Neural-network predictions for possibly hypothetical materials (not calculations).

ML-HSE06 hybrid DFT run on Ag2FeCl5 (C2/m) finished: high-frequency relative permittivity = 3.83
ML-r²SCAN+rVV10 run on W(111) contact to single-layer Sb2Te3 finished: unrelaxed work of separation W_sep = 3.77 J/m^2